Surrogate-model predictions

We ran surrogate r²SCAN+rVV10 on CuAl2 (101) deposited on Ag (111) and found that its work of separation is 2.12 J/m².

When P-3m1 CaMg2Sb2(0001) on Fm-3m ZrO2(111) is calculated with surrogate r²SCAN+rVV10, the work of separation is 0.8 J/m².

We ran surrogate r²SCAN+rVV10 on Pm-3m ThRh3(100) on Fddd TiGe2(001) and found that its work of separation is 4.51 J/m².

When Fm-3m ZrB12(110) on Fm-3m DyH2(110) is calculated with surrogate r²SCAN+rVV10, the work of separation is 3.29 J/m².

We ran surrogate r²SCAN+rVV10 on LiPb (01-12) deposited on HoMg (110) and found that its work of separation is 1.41 J/m².

We ran surrogate r²SCAN+rVV10 on P-3m1 Ta2C(01-11) on Fm-3m Pd(110) and found that its work of separation is 4.42 J/m².

We ran surrogate r²SCAN+rVV10 on Sc2C (0001) deposited on TiC (100) and found that its work of separation is 3.02 J/m².

We ran surrogate r²SCAN+rVV10 on NbGa3 (101) deposited on hexagonal MoTe2 (0001) (remark: this method failed a lab check: work of separation) and found that its work of separation is 0.63 J/m².

We ran surrogate r²SCAN+rVV10 on Ca (110) deposited on AlInN2 (110) [wurtzite (10-10)] (remark: this method failed a lab check: work of separation) and found that its work of separation is 2.37 J/m².

We ran surrogate r²SCAN+rVV10 on Pt2Si (100) deposited on ZnGa2O4 (100) (remark: this method failed a lab check: work of separation) and found that its work of separation is 1.66 J/m².

We ran surrogate r²SCAN+rVV10 on Sc3InN (100) deposited on TiSi2 (010) [Cmcm] and found that its work of separation is 2.81 J/m².

When MgSc2S4 (110) deposited on Si3Ge (112) [diamond structure (110)] is calculated with surrogate r²SCAN+rVV10, the work of separation is 1.27 J/m².